Values estimated by a neural network for materials that may not exist:

With ML-r2SCAN on a learned potential's paths, we obtain for V(Pt) migration in tetragonal Pt3Ti in I4/mmm, #139 (path: the easiest) a diffusion barrier of 1.73 eV.
Calculations on V(Se) migration in monoclinic Bi2Se3 (dibismuth triselenide) in C2/m, #12 (ion charge: -2, path: the easiest) with ML-HSE06 on a learned potential's paths yield a diffusion barrier of 0.99 eV.
With ML-HSE06 on a learned potential's paths, we obtain for V(Si) migration in hexagonal ZrSi2 (zirconium disilicide) in P6222, #180 (path: the easiest) a diffusion barrier of 0.34 eV.
Calculations on V(Nb) migration in monoclinic ZnNbTi4 in C2/m, #12 (path: the easiest) with ML-r2SCAN on a learned potential's paths yield a diffusion barrier of 0.91 eV.
With ML-r2SCAN on a learned potential's paths, we obtain for V(Sr) migration in orthorhombic SnSr2 in Cmce, #64 (ion charge: 2, path: the easiest) a diffusion barrier of 0.45 eV.
With ML-r2SCAN on a learned potential's paths, we obtain for V(Cd) migration in cubic CdGa2O4 (cadmium gallium oxide) in Fd-3m, #227 (ion charge: 2, path: the easiest) a diffusion barrier of 0.56 eV.
Calculations on interstitial Tl diffusion in monoclinic Hg5TlH11 in C2/m, #12 (ion charge: 1, path: the easiest) with ML-r2SCAN+rVV10 on a learned potential's paths yield a diffusion barrier of 0.41 eV.
Calculations on interstitial F diffusion in rhombohedral NpFrF6 in R-3, #148 (ion charge: -1, path: the easiest) with ML-r2SCAN on a learned potential's paths yield a diffusion barrier of 0.47 eV.
Calculations on V(Pt) migration in hexagonal Pt2YSi in P6222, #180 (path: the easiest) with ML-r2SCAN on a learned potential's paths yield a diffusion barrier of 1.67 eV.
Calculations on O migration by the vacancy mechanism in Li2Sc2B2TeO10 in P21/c (charge: -2, path: the easiest) with ML-r2SCAN on a learned potential's paths yield a diffusion barrier of 0.97 eV.
Calculations on Sr migration by the vacancy mechanism in Sr5TaSb5 in Pbcm (charge: 2, path: the easiest) with ML-r2SCAN on a learned potential's paths yield a diffusion barrier of 0.83 eV.
Calculations on V(S) migration in monoclinic Zn7Be7Sr3Se19S4 in P21, #4 (ion charge: -2, path: the easiest) with ML-HSE06 on a learned potential's paths yield a diffusion barrier of 1.71 eV.
Calculations on V(Se) migration in orthorhombic SnSe (stannous selenide) in Pnma, #62 (ion charge: -2, path: the easiest) with ML-r2SCAN+rVV10 on a learned potential's paths yield a diffusion barrier of 0.65 eV.
With ML-HSE06 on a learned potential's paths, we obtain for V(O) migration in monoclinic BiBO3 (bismuth orthoborate) in P2/c, #13 (ion charge: -2, path: the easiest) a diffusion barrier of 0.61 eV.
Calculations on interstitial O diffusion in tetragonal CaLi2O4 in I41/amd, #141 (ion charge: -2, path: the easiest) with ML-r2SCAN+U on a learned potential's paths yield a diffusion barrier of 0.77 eV.
Calculations on V(Rh) migration in orthorhombic Rh4Sr3Si4 in Immm, #71 (path: the easiest) with ML-r2SCAN on a learned potential's paths yield a diffusion barrier of 1.98 eV.
With ML-r2SCAN+rVV10 on a learned potential's paths, we obtain for V(Rb) migration in orthorhombic AuRb2Sb in Cmcm, #63 (ion charge: 1, path: the easiest) a diffusion barrier of 0.25 eV.
Calculations on interstitial Y diffusion in hexagonal NbYN2 in P63/mmc, #194 (ion charge: 2, path: the easiest) with ML-r2SCAN on a learned potential's paths yield a diffusion barrier of 1.50 eV.
With ML-HSE06 on a learned potential's paths, we obtain for O migration by the vacancy mechanism in GaTaO4 in P2/c (charge: -2, path: the easiest) a diffusion barrier of 1.34 eV.
Calculations on V(Zr) migration in tetragonal Ag9ScZr2Ge3 in P4/nmm, #129 (path: the easiest) with ML-r2SCAN on a learned potential's paths yield a diffusion barrier of 2.10 eV.
Calculations on interstitial Mn diffusion in tetragonal ordered Mn2Cd0.5Zn0.5SnSe4 in P-42m, #111 (ion charge: 1, path: the easiest) with ML-HSE06 on a learned potential's paths yield a diffusion barrier of 0.81 eV.
With ML-r2SCAN on a learned potential's paths, we obtain for Mg migration by the interstitial mechanism in MgY4O7 in C2/c (charge: 2, path: the easiest) a diffusion barrier of 1.00 eV.
With ML-r2SCAN on a learned potential's paths, we obtain for Cu migration by the vacancy mechanism in RbEr2CuS4 in Cmcm (charge: 2, path: the easiest) a diffusion barrier of 1.49 eV.
Calculations on V(Ra) migration in monoclinic CoRa2SbO6 in C2/m, #12 (ion charge: 2, path: the easiest) with ML-r2SCAN+U on a learned potential's paths yield a diffusion barrier of 2.40 eV.